In0.125Ga0.875As/Al0.25Ga0.75As on GaAs(001) was studied in ML-HSE06 + SOC (remark: this method failed a lab check), where its VBM of In0.125Ga0.875As relative to Al0.25Ga0.75As equals 0.20 eV.